Values estimated by a neural network for materials that may not exist (not first-principles results):

ML-r²SCAN+rVV10 with HSE06 band edges run on tetragonal SrO2(001) on a cubic Cu3TaSe4(100) substrate finished: valence offset (film less substrate) = -1.00 eV